# Neural-network predictions for materials that may not exist

With ML-r²SCAN+rVV10, we obtain for AgSH [#11] (remark: without LO-TO splitting) a highest zone-center phonon frequency of 2791 cm-1.

With ML-HSE06+D3, we obtain for DyOSe [Cmce] (remark: without LO-TO splitting) a highest zone-center phonon frequency of 550 cm-1.

Calculations on CsMg2Nb3O10 [#160] with ML-r2SCAN meta-GGA (remark: without LO-TO splitting) yield a highest zone-center phonon frequency of 898 cm-1.

With ML-r2SCAN meta-GGA, we obtain for SrPtF6 [#166] (remark: without LO-TO splitting) a highest zone-center phonon frequency of 620 cm-1.

With ML-r²SCANh, we obtain for LaCdB5O10 [#14] (remark: without LO-TO splitting) a highest zone-center phonon frequency of 1400 cm-1.

With ML-r2SCAN meta-GGA, we obtain for Ag5B8Au35O32 [C2/c] (remark: without LO-TO splitting) a highest zone-center phonon frequency of 1113 cm-1.

With ML-PBEsol+U, we obtain for Ca4GeO6 [#113] (remark: without LO-TO splitting) a highest zone-center phonon frequency of 732 cm-1.

With ML-r2SCAN meta-GGA, we obtain for GdCr2SbO6 [#7] (remark: without LO-TO splitting) a highest zone-center phonon frequency of 691 cm-1.

With ML-r²SCAN+rVV10, we obtain for Si2H6S [Pbcn] (remark: without LO-TO splitting) a highest zone-center phonon frequency of 2286 cm-1.

With ML-r2SCAN meta-GGA, we obtain for Sr2RhF8 [#187] (remark: without LO-TO splitting) a highest zone-center phonon frequency of 612 cm-1.

Calculations on Mg4(CN2)N2 [#62] with ML-r2SCAN meta-GGA (remark: without LO-TO splitting) yield a highest zone-center phonon frequency of 2129 cm-1.

Calculations on Y4MgSeS6 [#186] with ML-r2SCAN meta-GGA (remark: without LO-TO splitting) yield a highest zone-center phonon frequency of 353 cm-1.